ML-r2SCAN+rVV10 with HSE06 band edges gives Pm-3m YPd3(110) on C2/m Sc2Si2O7(110) (remark: this method failed a lab check) an electron barrier of 1.68 eV.

ML-r2SCAN+rVV10 with HSE06 band edges predicts that a MnPt (110)/CdZnTe2 (100) [zincblende (110)] stack (remark: this method failed a lab check) has an electron barrier of 0.55 eV.

ML-r2SCAN+rVV10 with HSE06 band edges gives Pm-3m ZrRu(110) on Pnma GdAlO3(100) (remark: this method failed a lab check; 4f levels left out) an electron barrier of 2.45 eV.

ML-r2SCAN+rVV10 with HSE06 band edges gives a TaS2 (0001)/tetragonal GeO2 (110) stack, fit 3 (remark: this method failed a lab check) an electron barrier of 0.57 eV.

ML-r2SCAN+rVV10 with HSE06 band edges predicts that a Mo3Ga (100)/CdSnAs2 (110) stack (remark: this method failed a lab check) has an electron barrier of -0.27 eV.

ML-r2SCAN+rVV10 with HSE06 band edges gives an Al (110)/RbIO3 (11-20) stack (remark: this method failed a lab check) an electron barrier of 0.99 eV.

ML-r2SCAN+rVV10 with HSE06 band edges predicts that Pnnm NiSb2(101) on P21/c As2Se3(010) (remark: this method failed a lab check) has an electron barrier of 0.99 eV.

ML-r2SCAN+rVV10 with HSE06 band edges gives a Bi4Se3 (0001)/PbSe (100) stack (remark: this method failed a lab check) an electron barrier of 0.09 eV.

ML-r2SCAN+rVV10 with HSE06 band edges gives Pmn21 WTe2(001) on Fm-3m NaBr(100) (remark: this method failed a lab check) an electron barrier of 3.11 eV.

ML-r2SCAN+rVV10 with HSE06 band edges predicts that a Ni3B (011)/MgF2 (100) stack (remark: this method failed a lab check) has an electron barrier of 2.88 eV.

ML-r2SCAN+rVV10 with HSE06 band edges gives an Ag3Sn (001)/BaAl2O4 (0001) stack (remark: this method failed a lab check) an electron barrier of 2.08 eV.

ML-r2SCAN+rVV10 with HSE06 band edges gives a RuO2 (101)/cubic CdSe (110) stack, fit 2 (remark: this method failed a lab check) an electron barrier of 0.24 eV.

ML-r2SCAN+rVV10 with HSE06 band edges gives a Co2MnSi (111)/GaSb (100) stack (remark: this method failed a lab check) an electron barrier of 0.50 eV.

ML-r2SCAN+rVV10 with HSE06 band edges predicts that Fm-3m ScS(100) on F-43m LiAlGe(110) (remark: this method failed a lab check) has an electron barrier of 0.36 eV.

ML-r2SCAN+rVV10 with HSE06 band edges gives Fd-3m LiGa(110) on Fm-3m NaBr(110) (remark: this method failed a lab check) an electron barrier of 1.27 eV.

ML-r2SCAN+rVV10 with HSE06 band edges predicts that P63/mmc CrSb(10-11) on R3m MoS2(0001) (remark: this method failed a lab check) has an electron barrier of 0.52 eV.

ML-r2SCAN+rVV10 with HSE06 band edges gives a VRh3 (110)/Ca2Ge (011) stack (remark: this method failed a lab check) an electron barrier of 0.58 eV.

ML-r2SCAN+rVV10 with HSE06 band edges gives a Mo2C (101)/InGaP2 (100) [zincblende (110)] stack (remark: this method failed a lab check) an electron barrier of 0.88 eV.

ML-r2SCAN+rVV10 with HSE06 band edges gives a NiSi2 (110)/ZnSe (110) stack (remark: this method failed a lab check) an electron barrier of 0.74 eV.

ML-r2SCAN+rVV10 with HSE06 band edges gives an AuSn4 (110)/Zn2SnO4 (010) [spinel (110)] stack (remark: this method failed a lab check) an electron barrier of 0.28 eV.

ML-r2SCAN+rVV10 with HSE06 band edges predicts that a V3B2 (100)/GaF3 (10-14) stack (remark: this method failed a lab check) has an electron barrier of 1.42 eV.

ML-r2SCAN+rVV10 with HSE06 band edges predicts that a V2AlC (0001)/Ag2O (110) stack (remark: this method failed a lab check) has an electron barrier of 0.17 eV.

ML-r2SCAN+rVV10 with HSE06 band edges gives Fm-3m ThN(100) on R-3 CaSnF6(11-20) (remark: this method failed a lab check) an electron barrier of 0.50 eV.

ML-r2SCAN+rVV10 with HSE06 band edges predicts that a TbZn (110)/CdAs2 (100) stack (remark: this method failed a lab check; 4f levels left out) has an electron barrier of 0.01 eV.